* NbS3 (space group P-1), substitutional N impurity at the S site: ML-r2SCAN+rVV10 with HSE06 band edges (remark: further charges may be stable) transition level ε(0/1-) measured from the VBM 0.94 eV
* BaO-terminated BaZrO3(001) (cubic perovskite structure)–Zn(0001) interface: ML-r2SCAN+rVV10 with HSE06 band edges electron barrier height 1.56 eV
* Ta-La-Nb-O glass (cation ratio Ta:La:Nb = 68:16:16): ML-r²SCAN (remark: a learned potential made the glass) static dielectric constant ε0 20.0
* amorphous Zr66Si18Y16 oxide: ML-r2SCAN with HSE06's shift (remark: a learned potential made the glass; this method failed a lab check) estimated E_Tauc 5.29 eV
* Ba2LuHfHO5 (space group P4/mmm): ML-r²SCAN bulk modulus B 128 GPa
* Si19.4Al14.1Ca7.9O40.5N18.2 glass: ML-r2SCAN with HSE06's shift (remark: a learned potential made the glass; this method failed a lab check) estimated E_Tauc 5.29 eV
* Ta4AgCu (space group P4/mcc): ML-r²SCAN Drude plasma energy ħΩ_p 3.18 eV
* Be3As2(110) slab (space group Ia-3): ML-r2SCAN+rVV10 E_surf 0.71 J m⁻²